Machine-learning estimates, not calculations

## garnet Y$_3$Al$_5$O$_{12}$, diffusion of interstitial Zr, 4+ charge state
surrogate r²SCAN results
migration barrier: 1.65 eV